Machine-learning estimates, not calculations

We ran surrogate r2SCAN+rVV10 on cubic sodium sulfide (111) on orthorhombic RbO(001) and found that its W_sep is 0.22 J/m^2.
When the calcium stannate (001) (orthorhombic perovskite structure)–tungsten(110) interface is calculated with surrogate r2SCAN+rVV10 (remark: this method failed a lab check: a work of adhesion's change between two substrates), the W_sep is 3.23 J/m^2.
When rhombohedral nickel subsulfide (10-11) on rhombohedral SmSI(0001) is calculated with surrogate r2SCAN+rVV10 (remark: this method failed a lab check: work of separation), the W_sep is 0.33 J/m^2.
When Fm-3m Pt(111) on I4/mcm Mo5Ge3(110) is calculated with surrogate r2SCAN+rVV10, the W_sep is 4.7 J/m^2.
We ran surrogate r2SCAN+rVV10 on cubic rubidium bromide (110) on orthorhombic lanthanum ferrite (100) and found that its W_sep is 0.42 J/m^2.
When Pbcn FeAl3Si2(001) on I4/mmm TiAl3(001) is calculated with surrogate r2SCAN+rVV10, the W_sep is 3.55 J/m^2.
When Pnma Ni3B(001) on Pmn21 Cu2CdGeS4(010) is calculated with surrogate r2SCAN+rVV10 (remark: this method failed a lab check: work of separation), the W_sep is 1.73 J/m^2.
We ran surrogate r2SCAN+rVV10 on RuAl(110) on CaO(110) (rock salt structure) (remark: this method failed a lab check: a work of adhesion's change between two substrates) and found that its W_sep is 1.62 J/m^2.
When tetragonal titanium aluminide (110) on trigonal MgAl2C2(0001) is calculated with surrogate r2SCAN+rVV10 (remark: this method failed a lab check: work of separation), the W_sep is 1.98 J/m^2.
When P6/mmm ZrB2(0001) on Cmcm AgCuS(010) is calculated with surrogate r2SCAN+rVV10 (remark: this method failed a lab check: work of separation), the W_sep is 3.22 J/m^2.
When cubic SrPd2(111) on rhombohedral RbLuSe2(10-14) is calculated with surrogate r2SCAN+rVV10 (remark: this method failed a lab check: work of separation), the W_sep is 0.93 J/m^2.
When I4/mcm TiSb2(101) on P42/n Zr3Si(100) is calculated with surrogate r2SCAN+rVV10, the W_sep is 2.82 J/m^2.
We ran surrogate r2SCAN+rVV10 on tetragonal Zr3Te(100) on tetragonal thorium oxytelluride (001) (remark: this method failed a lab check: work of separation) and found that its W_sep is 1.2 J/m^2.
We ran surrogate r2SCAN+rVV10 on cubic strontium oxide (100) on cubic antiperovskite Sr3BiN(110) and found that its W_sep is 0.58 J/m^2.
When orthorhombic molybdenum trioxide (100) on orthorhombic strontium pyrotantalate (010) is calculated with surrogate r2SCAN+rVV10, the W_sep is 0.35 J/m^2.
We ran surrogate r2SCAN+rVV10 on cubic hafnium carbide (100) on orthorhombic CaTi2O4(001) and found that its W_sep is 1.28 J/m^2.
We ran surrogate r2SCAN+rVV10 on I4/mmm Pt2Si(112) on P63/mmc Li3P(10-10) (remark: this method failed a lab check: work of separation) and found that its W_sep is 1.76 J/m^2.
We ran surrogate r2SCAN+rVV10 on the pentatungsten trisilicide (101) (W5Si3 structure)–titanium(0001) interface (remark: this method has passed no lab check, and failed one on pairs that react) and found that its W_sep is 4.91 J/m^2.
We ran surrogate r2SCAN+rVV10 on antifluorite dirhodium phosphide (110) on cubic iridium(110) and found that its W_sep is 4.6 J/m^2.
We ran surrogate r2SCAN+rVV10 on monoclinic Cu6Sn5(001) on rhombohedral sodium azide (01-12) (remark: this method failed a lab check: work of separation) and found that its W_sep is 0.53 J/m^2.
When Pm-3m ZrRu(100) on Cmcm Pd3S(111) is calculated with surrogate r2SCAN+rVV10, the W_sep is 4.75 J/m^2.
When face-centered cubic palladium(100) on cubic indium arsenide (110) is calculated with surrogate r2SCAN+rVV10 (remark: this method failed a lab check: work of separation), the W_sep is 2.71 J/m^2.
When hexagonal zirconium(10-11) on rhombohedral antimony telluride (0001) is calculated with surrogate r2SCAN+rVV10 (remark: this method failed a lab check: work of separation), the W_sep is 2.56 J/m^2.
When the WSi-terminated pentatungsten trisilicide (110) (W5Si3 structure)–palladium(111) interface is calculated with surrogate r2SCAN+rVV10 (remark: this method has passed no lab check, and failed one on pairs that react), the W_sep is 4.75 J/m^2.